Values estimated by a neural network (not calculations):

| compound | symmetry | functional | result |
|---|---|---|---|
| CaMg4S5 | C2/m | ML-HSE | electronic permittivity 4.83 |
| orthorhombic AlBLiMgNaSe₅ | C222₁, #20 | ML-HSE06, on the structure from B3LYP | electronic permittivity in HSE06 4.55 |
| Mg<sub>2</sub>HgCdSe<sub>4</sub> | Pmn2<sub>1</sub> | ML-r²SCAN | electronic permittivity by r2SCAN 5.70 |
| Al<sub>2</sub>InGaF<sub>14</sub> | P2<sub>1</sub> | ML-r²SCAN | electronic permittivity 2.14 |
| ZnBeIn<sub>4</sub>S<sub>8</sub> | Aea2 | ML-r²SCAN | electronic permittivity 6.02 |
| Sr<sub>2</sub>MnO<sub>3</sub> | Pmn2<sub>1</sub> | ML-HSE | electronic permittivity 3.72 |
| Na<sub>4</sub>In<sub>6</sub>Ag<sub>3</sub>SbS<sub>14</sub> | P3m1 | ML-r²SCAN | electronic permittivity by r2SCAN 6.80 |
| In<sub>2</sub>AgTeMoPS<sub>3</sub> | Cc | ML-HSE | electronic permittivity 8.8 |
| aluminum antimonate (AlSbO<sub>4</sub>) | Pbcn | ML-r²SCAN and r²SCAN+rVV10 | electronic permittivity 3.80 |
| CdMnSe<sub>2</sub> | P3m1 | ML-r²SCAN and PBEsol+U | electronic permittivity 6.65 |
| Ba<sub>5</sub>Dy<sub>8</sub>Zn<sub>4</sub>O<sub>21</sub> | I4/m | ML-r²SCAN | electronic permittivity by r2SCAN 4.19 |
| Ba4AsNSe | P4/m | ML-HSE | electronic permittivity 6.48 |
| CsSe<sub>2</sub> | P4<sub>3</sub>2<sub>1</sub>2 | ML-r²SCAN | electronic permittivity by r2SCAN 4.66 |
| TlFeAgIrSe2S2 | P-1 | ML-r²SCAN | electronic permittivity by r2SCAN 13.2 |
| Cu<sub>3</sub>TaOS<sub>3</sub> | R3m | ML-r²SCAN | electronic permittivity 5.77 |
| LiBaMgAlSiN<sub>4</sub> | P4<sub>2</sub> | ML-r²SCAN | electronic permittivity 4.91 |
| Ba<sub>3</sub>Y<sub>4</sub>O<sub>9</sub> | R32 | ML-r²SCAN0 | electronic permittivity 3.49 |
| BaZn<sub>24</sub>Cd<sub>6</sub>CoSe<sub>32</sub> | P-1 | ML-r²SCAN and r²SCAN+rVV10 | electronic permittivity 6.56 |
| ZnHfAs<sub>2</sub>O<sub>8</sub> | C2/c | ML-r²SCAN | electronic permittivity by r2SCAN 3.62 |
| lithium metagermanate (Li<sub>2</sub>GeO<sub>3</sub>) | P6<sub>3</sub> | ML-r²SCAN | electronic permittivity by r2SCAN 2.84 |
| Ra3Cr2O8 | P1 | ML-r²SCAN+U and HSE06 | electronic permittivity 3.67 |
| Nb<sub>2</sub>W<sub>2</sub>O<sub>11</sub> | R-3m | ML-r²SCAN | electronic permittivity 4.49 |
| CsRbCd<sub>2</sub>F<sub>6</sub> | P4/mmm | ML-r²SCAN | electronic permittivity 2.43 |
| Fr<sub>3</sub>Cs<sub>2</sub>RbBr<sub>6</sub> | P1 | ML-r²SCAN and r²SCAN+rVV10 | electronic permittivity 2.57 |